ML-RPBE gives a (120)-oriented surface of Ga3SiCN3 (Pmn2_1, no. 31) an Ead of N using RPBE of 0.62 eV.
ML-DFT-r2SCAN gives the (101) surface of Y6CoPt2 (Pnnm) a r2SCAN-calculated adsorption energy E_ads for CO of -3.00 eV.
ML-DFT-r2SCAN predicts that a (001)-oriented surface of NiAuTe4 (P2/m, no. 10) has a S adsorption energy (r2SCAN) of 0.54 eV.
ML-RPBE predicts that a (10-12)-oriented surface of GdZnSn (P6_3mc, no. 186) has an Ead of Cl using RPBE of -2.32 eV.
an ML model of the study of adsorption in HSE06 (starting from r²SCAN's structures) gives a (001)-oriented surface of Rh4Pd2Be5 (I4mm, no. 107) a HSE06 adsorption energy of H of -0.65 eV.
ML-BEEF-vdW, on RPBE's structures gives a (101)-oriented surface of CuAu5Se3 (P2_1/m, no. 11) an adsorption energy ΔE_ads of HCOO calculated with the BEEF-vdW functional of -0.38 eV.
an ML model of the study of adsorption in HSE06 (starting from r²SCAN's structures) gives a (51-1)-oriented surface of ordered In0.25Al1.75O3 (Cm, no. 8) a HSE06 adsorption energy of OH of 0.79 eV.
ML-RPBE predicts that a (111)-oriented surface of Ta3Co3C (Fd-3m, no. 227) has an Ead of O using RPBE of -2.24 eV.
an ML model of the study of adsorption in HSE06+D4 (starting from r²SCAN's structures) predicts that the (21-31) surface of ScPdP (P-62m) has an adsorption energy ΔE_H calculated with HSE06+D4 of -0.84 eV.
ML-RPBE predicts that the (151) surface of Ca7Zn2CrPt4 (Cmmm) has an Ead of H using RPBE of -0.52 eV.
an ML model of the study of adsorption in HSE06 (starting from r²SCAN's structures) gives the (112) surface of Hf2Si (I4/mcm) a HSE06 adsorption energy of O of -3.08 eV.
ML-RPBE gives a (101)-oriented surface of CaPtZn (Pmmm, no. 47) a RPBE Ead(CO) of -0.86 eV.